Estimated by a model fitted to DFT

KSmS2(10-14) with a TiB2(10-12) overlayer | surrogate r2SCAN+rVV10 (remark: this method failed a lab check: work of separation) | ideal work of separation 1.57 J/m^2
Cu2CdSiS4(010) with a TiRu(111) overlayer | surrogate r2SCAN+rVV10 (remark: this method failed a lab check: work of separation) | ideal work of separation 2.32 J/m^2
Bi2OS2(001) with an YPt3(110) overlayer | surrogate r2SCAN+rVV10 (remark: this method failed a lab check: work of separation) | ideal work of separation 1.84 J/m^2
SiO2(001) (P41212) with a Nb3Se4(10-10) overlayer | surrogate r2SCAN+rVV10 (remark: this method failed a lab check: work of separation) | ideal work of separation 1.38 J/m^2
NbB(001) with a cubic NbN(100) overlayer | surrogate r2SCAN+rVV10 | ideal work of separation 3.48 J/m^2
P-6m2 MoC(10-10) on Pm-3m Cu3Au(110) | surrogate r2SCAN+rVV10 | ideal work of separation 3.17 J/m^2
RbLuSe2(0001) with a BaSnO3(100) overlayer | surrogate r2SCAN+rVV10 | ideal work of separation 0.77 J/m^2
MoO3(100) with a CaGeN2(110) overlayer | surrogate r2SCAN+rVV10 | ideal work of separation 0.76 J/m^2